| Formula | Space group | Theory | Elastic modulus c66 [GPa] |
|---|---|---|---|
| tetragonal MgAg₆Ge | P4/mmm, #123 | ML-r2SCAN meta-GGA | 22.4 |
| monoclinic BaAu₂As₂ | P2₁/m, #11 | ML-r2SCAN meta-GGA | 25.2 |
| orthorhombic YHf₂C₂ | Fddd, #70 | ML-r2SCAN meta-GGA | 102.2 |
| triclinic Y₆Ti₂MnCr₂MoO₂₀ | P1, #1 | ML-r2SCAN+U | 90.1 |
| Y2HfZrO4 | P2/m | ML-r2SCAN meta-GGA | 98.0 |
| orthorhombic Ca₄Fe₃Al | Pmm2, #25 | ML-r2SCAN meta-GGA | 24.3 |
| orthorhombic TbThNi₂ | Fmmm, #69 | ML-r2SCAN meta-GGA | 19.2 |
| DyRu2As2 | I4/mmm | ML-r2SCAN meta-GGA | 116.3 |